crystal; space group; functional; result
Ba5Y3N8; R-3m, #166; ML-r2SCAN meta-GGA; Drude plasma energy ħΩ_p 1.8 eV
TaIr2; Cmmm, #65; ML-r2SCAN meta-GGA; Drude plasma energy ħΩ_p 3.9 eV
ZrIr2Pd; P4/mmm; ML-r2SCAN meta-GGA; Drude plasma energy ħΩ_p 5.6 eV
CaSiP; P4/nmm, #129; ML-r²SCAN+rVV10; Drude plasma energy ħΩ_p 4.3 eV
TiNi8SbW; C2/m; ML-r2SCAN meta-GGA; Drude plasma energy ħΩ_p 2.7 eV
Ni4Ag3Sn4; Immm, #71; ML-r2SCAN meta-GGA; Drude plasma energy ħΩ_p 4.6 eV
Ti6CoNiPt2; P-1; ML-r2SCAN meta-GGA; Drude plasma energy ħΩ_p 2.4 eV
MnFeNiGa; F-43m; ML-r2SCAN meta-GGA; Drude plasma energy ħΩ_p 3.7 eV
V3W5Cu2; P-1, #2; ML-r2SCAN meta-GGA; Drude plasma energy ħΩ_p 3.4 eV
AuFe2Al3; Pmmm; ML-r2SCAN meta-GGA; Drude plasma energy ħΩ_p 2.9 eV
ScNi27Si26; Pm-3m; ML-r2SCAN meta-GGA; Drude plasma energy ħΩ_p 3.8 eV
Sc3Mg2Zn3; Immm, #71; ML-r2SCAN meta-GGA; Drude plasma energy ħΩ_p 3.7 eV
Nb4O5N3; Pmm2, #25; ML-r2SCAN meta-GGA; Drude plasma energy ħΩ_p 2.2 eV
TaTi6NbAl2Cr6; C2, #5; ML-r2SCAN meta-GGA; Drude plasma energy ħΩ_p 1.9 eV
Y2Nb4Ga3C3; C2/c, #15; ML-r2SCAN meta-GGA; Drude plasma energy ħΩ_p 2.3 eV
Ti3Be2Si4; R-3m, #166; ML-r2SCAN meta-GGA; Drude plasma frequency calculated with r2SCAN 3.4 eV
W3Zr; Cmmm; ML-r2SCAN meta-GGA; Drude plasma energy ħΩ_p 6.5 eV
Ca32Ga8Ag7Sn; C2/c, #15; ML-r2SCAN meta-GGA; Drude plasma energy ħΩ_p 1.6 eV
Hf2MoGe2; Fm-3m, #225; ML-r2SCAN meta-GGA; Drude plasma energy ħΩ_p 2.4 eV
Hf4RuZn3; P4/mmm, #123; ML-r2SCAN meta-GGA; Drude plasma energy ħΩ_p 2.3 eV
Mg2V3In; P3, #143; ML-r2SCAN meta-GGA; Drude plasma energy ħΩ_p 1.9 eV
Pa2H2SSe; P-3m1, #164; ML-r2SCAN meta-GGA; Drude plasma energy ħΩ_p 1.3 eV
Mg2Zr5Si3Ru4; R3m, #160; ML-r2SCAN meta-GGA; Drude plasma energy ħΩ_p 1.8 eV
Ti3TaCo2; P4/mmm; ML-r2SCAN meta-GGA; Drude plasma energy ħΩ_p 3.9 eV
CaNi2Ge2; I4/mmm; ML-r²SCAN, from the Fermi surface; mean plasma energy ħω_p 5.2 eV
VTiZn2; P4mm, #99; ML-r2SCAN meta-GGA; Drude plasma energy ħΩ_p 3.4 eV
CaCu2Zn; Pmmn, #59; ML-r2SCAN meta-GGA; Drude plasma energy ħΩ_p 5.7 eV
La5In4Cu2SnTe12; P4/nmm, #129; ML-r²SCAN+rVV10; Drude plasma energy ħΩ_p 2.5 eV
CaY4Sn5; P4/mmm, #123; ML-r2SCAN meta-GGA; Drude plasma energy ħΩ_p 4.2 eV
In2Au3F6; R-3c, #167; ML-r2SCAN meta-GGA; Drude plasma energy ħΩ_p 2.4 eV
La4Al5VIr6Pt12; P4mm, #99; ML-r2SCAN meta-GGA; Drude plasma energy ħΩ_p 3.1 eV
FeNiRhZn; F-43m, #216; ML-r2SCAN meta-GGA; Drude plasma energy ħΩ_p 5.5 eV